Machine-learning estimates, not calculations

Crystal & Space group & System & Functional & Remark & Result \\
\hline
diamond cubic Si & Fd-3m & Pt on Si's site next to interstitial Cr & ML-predicted hybrid DFT (HSE06) & - & binding energy (positive if they attract) (between neutral defects) 1.62 eV \\
cubic scandium sesquioxide (Sc$_2$O$_3$) & #206 & vanadium interstitial migration, bixbyite, 3+ charge state & surrogate DFT (r2SCAN) & - & migration barrier 1.91 eV \\
wurtzite gallium mononitride & - & nearest-neighbor Cd$_\text{Ga}$–La$_\text{Ga}$ pair & ML-predicted hybrid DFT (HSE06) & - & binding energy (positive if they attract) (Cd_Ga(-1) + La_Ga(0) → Cd_Ga–La_Ga(-1)) 0.03 eV \\
4H-SiC & P63mc & B on C's site next to F on C's site & estimated hybrid DFT (HSE06) & - & binding energy (positive if they attract) (between neutral defects) 3.26 eV \\
monoclinic zirconium(IV) oxide & - & nearest-neighbor S$_\text{O}$–Ni$_\text{i}$ pair & ML-predicted hybrid DFT (HSE06) & shallow levels aren't counted & transition level above valence band (+1/0) 3.14 eV \\
monoclinic indium gallium zinc oxide (InGaZnO$_4$) & #10 & nearest-neighbor W$_\text{Zn}$–N$_\text{i}$ pair, ordered arrangement of the alloy atoms & ML-hybrid DFT (HSE06) & - & binding energy (positive if they attract) (W_Zn(+4) + N_i(+1) → W_Zn–N_i(+5)) -0.99 eV \\
orthorhombic hafnium(IV) oxide (HfO$_2$) & #29 & Cr interstitial migration, polar orthorhombic, 1+ charge state & surrogate hybrid DFT (HSE06) & - & migration barrier 2.74 eV \\
alpha-aluminum(III) oxide & - & nearest-neighbor Ni$_\text{Al}$–Cl$_\text{i}$ pair & ML-estimated hybrid DFT (HSE06) & - & binding energy (positive if they attract) (Ni_Al(-1) + Cl_i(0) → Ni_Al–Cl_i(-1)) 0.82 eV \\
hexagonal boron nitride (BN) & #194 & La interstitial migration, hexagonal, 3+ charge state & ML-estimated DFT (r2SCAN) & - & migration barrier 0.82 eV \\
bixbyite diindium trioxide & - & nearest-neighbor Y$_\text{In}$–O$_\text{i}$ pair & estimated hybrid DFT (HSE06) & - & binding energy (positive if they attract) (Y_In(0) + O_i(+1) → Y_In–O_i(+1)) 0.42 eV \\
hexagonal lanthanum sesquioxide & - & nearest-neighbor Y$_\text{La}$–Cl$_\text{i}$ pair & ML-hybrid DFT (HSE06) & shallow levels aren't counted & transition level above valence band (+1/0) 2.54 eV \\
ceria (ceric oxide) & #225 & nearest-neighbor Re$_\text{Ce}$–Mn$_\text{i}$ pair & surrogate hybrid DFT (HSE06) & - & binding energy (positive if they attract) (Re_Ce(+3) + Mn_i(+5) → Re_Ce–Mn_i(+8)) -1.26 eV \\
zinc-blende SiGe & F-43m & Ga on Ge's site next to interstitial H, an ordered alloy & ML-hybrid DFT (HSE06) & shallow levels aren't counted & transition level above valence band (0/-2) 1.04 eV \\
anatase titanium(IV) oxide & - & nearest-neighbor Ba$_\text{Ti}$–Ga$_\text{Ti}$ pair & surrogate hybrid DFT (HSE06) & shallow levels aren't counted & transition level below conduction band (+1/0) 2.87 eV \\
cubic titanium(IV) carbide (TiC) & #225 & C-vacancy-assisted migration of C-site Te, rock-salt & ML-predicted DFT (r2SCAN) & - & migration barrier 5.49 eV \\
β-trisilicon tetranitride & - & nearest-neighbor C$_\text{N}$–Mg$_\text{Si}$ pair & surrogate hybrid DFT (HSE06) & shallow levels aren't counted & transition level above valence band (+1/0) 1.23 eV \\